# A fitted model's guesses for possibly hypothetical materials

| Formula | Space group | System | Theory | Formation energy [eV] |
|---|---|---|---|---|
| Sr2P2Se6 | P2_1/c | neutral P vacancy defect (Vac(P)), P-rich | ML-DFT-r2SCAN | 2.73 |
| Zr6MgN8 | Fm-3m | neutral N vacancy defect (Vac(N)), N-rich | ML-DFT-r2SCAN | 3.43 |
| Ta3B4 | Immm | neutral B vacancy defect (Vac(B)), B-rich | ML-DFT-r2SCAN | 0.81 |
| SnRh12O20 | I23 | neutral Rh vacancy defect (Vac(Rh)), Rh-rich | ML-DFT-r2SCAN | 1.85 |
| MoNbRb2Se2S2 | P2_1/m | neutral Mo vacancy defect (Vac(Mo)), Mo-rich | ML-DFT-r2SCAN | 1.70 |
| PtDy2Si | Amm2 | neutral Dy vacancy defect (Vac(Dy)), Dy-rich | ML-DFT-r2SCAN | 3.77 |
| La21Mn8C12Tl7 | Fm-3m | neutral Mn vacancy, Mn-rich | ML-DFT-r2SCAN | 1.84 |
| Nb3LaO9 | P6_3/m | neutral La vacancy defect (Vac(La)), La-rich | ML-DFT-r2SCAN | 14.74 |
| Ga6Mg3As8 | Pmm2 | neutral Mg vacancy defect (Vac(Mg)), Mg-rich | ML-DFT-r2SCAN | 3.00 |
| CaBiRhO6 | P-31c | neutral O vacancy, O-rich | ML-DFT-r2SCAN | 0.97 |
| Pm3SbN2 | P-3m1 | neutral N vacancy defect (Vac(N)), N-rich | ML-DFT-r2SCAN | 3.61 |
| ScWVB2 | Pmmn | neutral Sc vacancy defect (Va(Sc)), Sc-rich | ML-DFT-r2SCAN | 3.87 |
| Cd3O2S | Imm2 | neutral S vacancy, S-rich | ML-r2SCAN+rVV10 | 2.11 |
| RuYSi | Pnma | neutral Si vacancy defect (Vac(Si)), Si-rich | ML-DFT-r2SCAN | 3.59 |
| Ir5Co4Mn | P4/mmm | neutral Mn vacancy defect (Vac(Mn)), Mn-rich | ML-DFT-r2SCAN | 2.44 |
| GdTlTe2 | R-3m | neutral Te vacancy defect (Vac(Te)), Te-rich | ML-DFT-r2SCAN | 3.81 |